formula	symmetry	case	functional	remark	result
amorphous Y67Zr17B16 oxide	-	-	ML-r²SCAN	a learned potential made the glass	total dielectric constant (electronic + ionic) 18
Cmc21 SrBi2Ta2O9(110) on Fm-3m MgS(100)	-	-	ML-r2SCAN+rVV10 with HSE06 band edges	-	band offset VBM(SrBi2Ta2O9) − VBM(MgS) -1.6 eV
YPd5Sb	P4/mmm	(113) surface	ML-r²SCAN	-	workfunction 4.4 eV
AgNi4Ga3	Im-3m	-	ML-r²SCAN	-	rigidity modulus 44 GPa